Estimated by a model fitted to DFT

{"compound": "I4/m Ti4O5(100) on P63/mmc WB2(0001)", "method": "ML-estimated r2SCAN+rVV10", "work of separation [J/m²]": 3.7}
{"compound": "LuPd(110)/ZrTe(11-20) interface", "method": "ML-estimated r2SCAN+rVV10", "work of separation [J/m²]": 1.81}
{"compound": "Fm-3m ThGe(100) on P3121 IrGe4(10-11)", "method": "ML-estimated r2SCAN+rVV10", "work of separation [J/m²]": 2.19}
{"compound": "Pt(100)/Ta2C(0001) interface", "method": "ML-estimated r2SCAN+rVV10", "work of separation [J/m²]": 6.98}
{"compound": "Fm-3m Pb(111) on I-42d MgSiAs2(100)", "method": "ML-estimated r2SCAN+rVV10", "remark": "this method failed a lab check: work of separation", "work of separation [J/m²]": 0.82}
{"compound": "Sc3InN(110)/ZnTe(100) interface", "method": "ML-estimated r2SCAN+rVV10", "remark": "this method failed a lab check: work of separation", "work of separation [J/m²]": 1.73}
{"compound": "Pb(001) on CaF2(111) (fluorite structure)", "method": "ML-estimated r2SCAN+rVV10", "remark": "this method failed a lab check: a work of adhesion's change between two substrates", "work of separation [J/m²]": 0.27}
{"compound": "ε-GaSe(0001)/Na2PtO2(010) interface", "method": "ML-estimated r2SCAN+rVV10", "work of separation [J/m²]": 0.47}
{"compound": "Pm-3m TbZn(111) on Pm-3m LuMg(100)", "method": "ML-estimated r2SCAN+rVV10", "work of separation [J/m²]": 2.34}
{"compound": "Sr(111) deposited on PtCoO2(11−20)", "method": "ML-estimated r2SCAN+rVV10", "remark": "this method has passed no lab check, and failed one on pairs that react", "work of separation [J/m²]": 2.77}
{"compound": "Im-3m V(111) on F-43m AlSb(111)B", "method": "ML-estimated r2SCAN+rVV10", "remark": "this method failed a lab check: work of separation", "work of separation [J/m²]": 3.42}
{"compound": "R3c BiFeO3(11-20) on Pna21 CdP2(100)", "method": "ML-estimated r2SCAN+rVV10", "work of separation [J/m²]": 1.14}
{"compound": "TiRu(111)/Tm(0001) interface", "method": "ML-estimated r2SCAN+rVV10", "work of separation [J/m²]": 4.03}
{"compound": "ThNi2(0001)/Bi2O2S(021) interface", "method": "ML-estimated r2SCAN+rVV10", "remark": "this method failed a lab check: work of separation", "work of separation [J/m²]": 3.27}
{"compound": "P4/nmm HfSiS(001) on P63/mmc Co(0001)", "method": "ML-estimated r2SCAN+rVV10", "work of separation [J/m²]": 1.8}
{"compound": "Mo3Te4(10-11)/NbAu2(10-10) interface", "method": "ML-estimated r2SCAN+rVV10", "work of separation [J/m²]": 2.17}
{"compound": "CoB(210)/YB6(110) interface", "method": "ML-estimated r2SCAN+rVV10", "work of separation [J/m²]": 3.31}
{"compound": "Ti2N(210)/ThP(100) interface", "method": "ML-estimated r2SCAN+rVV10", "work of separation [J/m²]": 2.35}
{"compound": "Ac(111)/ScNi2(111) interface", "method": "ML-estimated r2SCAN+rVV10", "work of separation [J/m²]": 2.91}
{"compound": "tetragonal MoO2(100)/AgScO2(0001) interface", "method": "ML-estimated r2SCAN+rVV10", "remark": "this method failed a lab check: work of separation", "work of separation [J/m²]": 0.99}
{"compound": "Ni(111) deposited on Al-terminated AlB2(0001)", "method": "ML-estimated r2SCAN+rVV10", "remark": "this method has passed no lab check, and failed one on pairs that react", "work of separation [J/m²]": 4.76}
{"compound": "Mg(10-10)/LaRu2(110) interface", "method": "ML-estimated r2SCAN+rVV10", "work of separation [J/m²]": 2.42}
{"compound": "Ta2N(0001)/Ni3C(10-14) interface", "method": "ML-estimated r2SCAN+rVV10", "work of separation [J/m²]": 5.67}
{"compound": "PtF4(100)/Nb2O5(100) interface", "method": "ML-estimated r2SCAN+rVV10", "work of separation [J/m²]": 1.21}
{"compound": "Pm-3m LaPd3(100) on Pm-3m LiTl(111)", "method": "ML-estimated r2SCAN+rVV10", "work of separation [J/m²]": 2.55}
{"compound": "R-3m Bi2Te3(0001) on R-3c InF3(01-12)", "method": "ML-estimated r2SCAN+rVV10", "work of separation [J/m²]": 0.27}
{"compound": "YbIn(110)/K3Bi(0001) interface", "method": "ML-estimated r2SCAN+rVV10", "remark": "this method failed a lab check: work of separation", "work of separation [J/m²]": 0.75}
{"compound": "HgIn(01-12)/Cr3C2(001) interface", "method": "ML-estimated r2SCAN+rVV10", "work of separation [J/m²]": 2.44}
{"compound": "Ti2AlN(0001)/PdHg(110) interface", "method": "ML-estimated r2SCAN+rVV10", "work of separation [J/m²]": 3.69}
{"compound": "Fm-3m SrO(100) on I4/mmm BaO2(110)", "method": "ML-estimated r2SCAN+rVV10", "work of separation [J/m²]": 0.56}
{"compound": "CuZn(110) deposited on rutile-structured GeO2(110)", "method": "ML-estimated r2SCAN+rVV10", "remark": "this method failed a lab check: a work of adhesion's change between two substrates", "work of separation [J/m²]": 1.11}
{"compound": "tetragonal BaTiO3(100)/OsP2(101) interface", "method": "ML-estimated r2SCAN+rVV10", "work of separation [J/m²]": 1.76}